{"compound": "BaSr2Ga2Al3", "space_group": "P63/mmc", "method": "ML-r2SCAN", "cohesive energy (E_coh) [eV atom⁻¹]": 3.17}
{"compound": "SnGe2O6", "space_group": "C2/c", "method": "ML-r2SCAN", "band gap pressure coefficient [meV/GPa]": 61}